compound	space group	method	electron mass (along c) [m_e]
Rb3TaS4	Pnma	ML-r2SCAN+rVV10	2.7